Machine-learning estimates, not calculations

face-centered cubic Pt(100)/orthorhombic PbO(100) stack | surrogate r2SCAN+rVV10 (remark: this method failed a lab check: work of separation) | work of separation 1.29 J m-2
Fm-3m ZrB12(111) on Fd-3m Pd13Te3(111) | surrogate r2SCAN+rVV10 | work of separation 3.41 J m-2
orthorhombic ZnGeN2(010)/orthorhombic CaTiO3(010) stack | surrogate r2SCAN+rVV10 | work of separation 2.31 J m-2
orthorhombic ZrSi(001)/palmierite-type Ba3V2O8(0001) stack | surrogate r2SCAN+rVV10 (remark: this method failed a lab check: work of separation) | work of separation 1.02 J m-2
Re(0001)/Na2O(110) (antifluorite type) | surrogate r2SCAN+rVV10 (remark: this method failed a lab check: a work of adhesion's change between two substrates) | work of separation 1.23 J m-2
R-3m CsICl2(01-12) on C2/c Ta2O5(100) | surrogate r2SCAN+rVV10 | work of separation 0.34 J m-2
R-3m Sb2Te2Se(0001) on Fm-3m Rb2SnCl6(111) | surrogate r2SCAN+rVV10 | work of separation 0.24 J m-2
I4/mcm TlInSe2(110) on Pnma LaGaO3(100) | surrogate r2SCAN+rVV10 | work of separation 1.01 J m-2
L12 ScRh3(100)/CsCl-type ErMg(110) stack | surrogate r2SCAN+rVV10 | work of separation 4.24 J m-2
Im-3m W(110) on P4/mbm RbAlF4(100) | surrogate r2SCAN+rVV10 (remark: this method failed a lab check: work of separation) | work of separation 0.55 J m-2
Ce(111) on TaSi2(11−21) (C40 structure) | surrogate r2SCAN+rVV10 (remark: this method has passed no lab check, and failed one on pairs that react) | work of separation 3.06 J m-2
tetragonal CdSnAs2(100)/monoclinic Gd3BiO3(100) stack | surrogate r2SCAN+rVV10 | work of separation 0.78 J m-2
P63/mmc C(0001) on Pnma Co2Si(101) | surrogate r2SCAN+rVV10 | work of separation 0.79 J m-2
Pnma Cr3C(011) on Fm-3m ZrB12(100) | surrogate r2SCAN+rVV10 | work of separation 4.77 J m-2
L12 NbRh3(110)/cubic CsPbF3(110) stack | surrogate r2SCAN+rVV10 (remark: this method failed a lab check: work of separation) | work of separation 1.58 J m-2
rutile-type IrO2(101)/hexagonal MgTe(10-10) stack | surrogate r2SCAN+rVV10 (remark: this method failed a lab check: work of separation) | work of separation 1.48 J m-2
Tl(0001)/CaF2(111) (fluorite type) | surrogate r2SCAN+rVV10 (remark: this method failed a lab check: a work of adhesion's change between two substrates) | work of separation 0.34 J m-2
R-3m Sb(0001) on P-6m2 GaSe(0001) | surrogate r2SCAN+rVV10 (remark: this method failed a lab check: work of separation) | work of separation 0.22 J m-2
Fd-3m YPt2(110) on Pn-3m SiC2N4(110) | surrogate r2SCAN+rVV10 (remark: this method failed a lab check: work of separation) | work of separation 1.28 J m-2
Pm-3m TmMg(100) on I4/mmm Sr4As2O(001) | surrogate r2SCAN+rVV10 (remark: this method failed a lab check: work of separation) | work of separation 1.06 J m-2
I4/mcm TiSb2(101) on Cmcm ScSi(010) | surrogate r2SCAN+rVV10 | work of separation 1.72 J m-2
Pt(001)/TiO2-ended BaTiO3(001) (cubic perovskite type) | surrogate r2SCAN+rVV10 (remark: this method failed a lab check: a work of adhesion's change between two substrates) | work of separation 1.49 J m-2
hexagonal WC(10-10)/tetragonal BaTiO3(110) stack | surrogate r2SCAN+rVV10 (remark: this method failed a lab check: work of separation) | work of separation 1.36 J m-2
Pm-3m HoMg(100) on R-3m CuCrO2(1-102) | surrogate r2SCAN+rVV10 (remark: this method failed a lab check: work of separation) | work of separation 2.6 J m-2